Estimated by a model fitted to DFT

A nearest-neighbor pair of a V_O vacancy and a vacant magnesium site in rock-salt MgO was studied in ML-HSE06, where its binding energy of the +1 complex equals 1.86 eV.
Be substituting for Zn paired with one C atom in place of a host O atom at nearest-neighbour distance in wurtzite ZnO was studied in ML-HSE06, where its association energy for Be_Zn(0) + C_O(+2) → Be_Zn–C_O(+2) equals 0.96 eV.
Within ML-estimated HSE06, C on O's site next to Sb on Sn's site in rutile SnO2 is found to have a Fermi-level-dependent binding energy at the valence band's top of -2.09 eV.
Within ML-predicted HSE06, the Cd_La-Ge_La pair in A-type La2O3 is found to have a fixed-charge binding energy for Cd_La(-1) + Ge_La(-1) → Cd_La–Ge_La(-2) of 0.19 eV.
Within ML-predicted HSE06, the Fe-on-Al substitution adjacent to Fe at a site normally held by Al in alpha-Al2O3 is found to have a binding energy (positive if they attract) (Fe_Al(-2) + Fe_Al(-1) → Fe_Al–Fe_Al(-3)) of -0.38 eV.
A nearest-neighbor pair of a Na_i interstitial and a K_i interstitial in quartz-type GeO2 was studied in estimated HSE06, where its binding energy (positive if they attract) (K_i(+1) + Na_i(+1) → K_i–Na_i(+2)) equals -0.51 eV.
The H_i defect directly beside a single Pd atom replacing C in diamond was studied in estimated HSE06, where its binding energy (positive if they attract) (between neutral defects) equals 2.22 eV.
Within ML-HSE06, an extra Mn atom between lattice sites and Si substituting for N side by side in beta-Si3N4 is found to have a complex binding energy, Si_N(-1) + Mn_i(0) → Si_N–Mn_i(-1) of 0.93 eV.
The first-neighbour pair formed by the W-on-Be substitution and a vacant Be site in wurtzite BeO was studied in estimated HSE06, where its binding energy (positive if they attract) (W_Be(-2) + v_Be(-2) → W_Be–v_Be(-4)) equals -1.26 eV.
A complex of a nickel atom at an interstitial site and an extra, interstitial oxygen atom in bixbyite In2O3 was studied in estimated HSE06, where its Fermi-level-dependent binding energy at the conduction band's bottom equals 1.36 eV.
Ga on Si's site next to interstitial Be in 4H-SiC in P63mc was studied in ML-HSE06, where its binding energy evaluated at the valence band's top equals 1.33 eV.
Within estimated HSE06, the Mg_Ga-Cr_i pair in β-Ga2O3 is found to have a defect-pair binding energy for Mg_Ga(-1) + Cr_i(+1) → Mg_Ga–Cr_i(0) of 0.63 eV.
The Ti-on-Si substitution paired with a single Se atom replacing Si at nearest-neighbour distance in c-Si was studied in ML-predicted HSE06, where its complex binding energy, Se_Si(+2) + Ti_Si(0) → Se_Si–Ti_Si(+2) equals 0.58 eV.
Ba on the Al sublattice paired with a single Ti atom replacing Al at nearest-neighbour distance in wurtzite AlN in P63mc was studied in ML-predicted HSE06, where its association energy for Ba_Al(-1) + Ti_Al(0) → Ba_Al–Ti_Al(-1) equals 0.27 eV.
Within surrogate HSE06, a complex of bromine replacing a fluorine atom and a cobalt atom at an interstitial site in fluorite CaF2 is found to have an energy lowering upon pairing, Br_F(+1) + Co_i(+2) → Br_F–Co_i(+3) of -0.02 eV.
A nearest-neighbor pair of a H_i interstitial and substitutional Zn on the Si sublattice in α-quartz SiO2 was studied in ML-HSE06, where its pair binding energy for a Fermi level at the conduction band's bottom equals -1.29 eV.
The 1NN complex of Be occupying one Ti site with Zn on the Ti sublattice in rutile (TiO2) was studied in surrogate HSE06, where its binding energy of the +1 complex equals 0.76 eV.
W at a Ga site paired with a Co atom at an interstitial site in zinc-blende GaAs was studied in ML-predicted HSE06, where its binding energy (positive if they attract) (between neutral defects) equals 0.76 eV.
Within ML-estimated HSE06, substitutional Fe on the In sublattice beside an Al_In substitution in zinc-blende InP is found to have a pair binding energy for a Fermi level at the conduction band's bottom of -0.04 eV.
Within surrogate HSE06, an iron atom at an interstitial site beside a vacancy on the gallium site in zinc-blende GaP is found to have a neutral binding energy of 2.15 eV.
Hf on Al's site next to Li on Al's site in zinc-blende AlAs in F-43m was studied in estimated HSE06, where its association energy for Hf_Al(+1) + Li_Al(0) → Hf_Al–Li_Al(+1) equals 0.23 eV.
Te on the Ge sublattice adjacent to As at a site normally held by Ge in α-Ge was studied in ML-estimated HSE06, where its neutral-state association energy equals 0.29 eV.
A complex of O at a Ga site and Ti on the Ga site in InGaZnO4 in P2/m (an ordered alloy) was studied in ML-predicted HSE06, where its binding energy of the pair in charge state 0 equals 0.92 eV.
The Ga_Hf-C_i complex in HfSiO4 in I41/amd was studied in ML-predicted HSE06, where its binding energy with pair and constituents neutral equals 4.46 eV.